the InxGa1−xP (x = 0.4375)/In0.125Al0.1875Ga0.6875As0.8125P0.1875 heterojunction on Al0.1875Ga0.8125As(001) was studied in ML-HSE06 with spin–orbit coupling (remark: this method failed a lab check), where its conduction band offset of In0.125Al0.1875Ga0.6875As0.8125P0.1875 with respect to In0.4375Ga0.5625P equals -0.06 eV.

Within ML-HSE06 with spin–orbit coupling, the InxGa1−xAs (x = 0.5625)/AlxGa1−xAs (x = 0.375) heterojunction on GaAs(001) (remark: this method failed a lab check) is found to have a conduction band offset of Al0.375Ga0.625As with respect to In0.5625Ga0.4375As of 0.72 eV.

single-layer phosphorene/RuAl (110) was studied in ML-r2SCAN+rVV10, where its ideal work of separation (unrelaxed) equals 3.83 J m⁻².

Within ML-r2SCAN+rVV10, a-SiC0.099 (density 2.266 g/cm³) (remark: a learned potential made the glass) is found to have an energy of formation ΔEf of 0.29 eV/atom.